At the ML-DFT-PBEsol level, Hf₆Zr₄AlBN₂ (R3̄m) shows a K_0 of 138 GPa. According to ML-DFT-r2SCAN, amorphous Si89Al7Y4 oxynitride with 12% N (remark: a learned potential made the glass) has an estimated gap with tail states of 4.08 eV.